rhombohedral strontium calcium fluoride Sr2Ca3F10 [R-3m, no. 166] / ML-r2SCAN / compression modulus 86 GPa
rhombohedral InIr6MoNi6Sc3 [R-3m, no. 166] / ML-r2SCAN / predicted bandgap energy 0.00 eV
Zn (0001) contact to 1L-SnSe2 / ML-r²SCAN+rVV10 with HSE06 band edges (remark: this method failed a lab check) / Schottky barrier to the conduction band 0.05 eV
orthorhombic HNa3Te [Pmc2_1, no. 26] / ML-HSE06 / predicted bandgap energy 3.43 eV
orthorhombic calcium silicon nitride, neutral calcium vacancy defect, Ca-rich / ML-r2SCAN / defect formation energy 6.21 eV
Ga12Si6Sn14Ru3Rh3 [R3] / ML-r2SCAN / compression modulus 89 GPa
SrZr0.5Ti0.5O3/YSc0.25In0.75O3 heterostructure, strained to LaAl0.75Lu0.25O3 (001) / an ML model of a dielectric-dependent hybrid + SOC (remark: this method failed a lab check) / VBO (SrZr0.5Ti0.5O3 − YSc0.25In0.75O3) -0.28 eV
tetragonal SnO2 (101)/zircon-type CaCrO4 (101) interface / ML-r²SCAN+rVV10 with HSE06 band edges / VBO (SnO2 − CaCrO4) 0.43 eV
ZnCu2O2 [I41/amd], (312) surface, from the bulk band edges / ML-HSE06 / ionization energy 5.56 eV
cubic Cd8STe7 [F-43m, no. 216] / ML-r²SCANh / ε(0) 10.0
tetragonal Zr3GeO8 (101) covered by α-Al (100) / ML-r²SCAN+rVV10 (remark: this method failed a lab check) / interfacial work of separation 1.55 J/m^2
(210)-oriented tetragonal chromium carbide Cr3C surface [P4_2/n, no. 86] / ML-r²SCAN+rVV10 / E_vac − EF 4.29 eV
(100)-oriented orthorhombic Gd-Co-Ni-Rh compound Gd11CoNiRh surface [Pmc2_1, no. 26] / an ML model of the study of adsorption in HSE06+D4 (starting from r²SCAN's structures) / CO adsorption energy (HSE06+D4) -2.83 eV
cubic ZnS (110)/monoclinic Ga2O3 (100) interface / ML-r²SCAN+rVV10 with HSE06 band edges / VBO (ZnS − Ga2O3) 1.65 eV
amorphous Nb0.6P0.4O2.5 on GaN / ML-r²SCAN with hybrid band edges (remark: a learned potential made the glass; this method failed a lab check) / CBO (Nb0.6P0.4O2.5 − GaN) 1.25 eV
triclinic manganese molybdenum oxide Mn3MoO8 [P1, no. 1] / ML-r²SCAN+U and HSE06 / ε(0) 15.9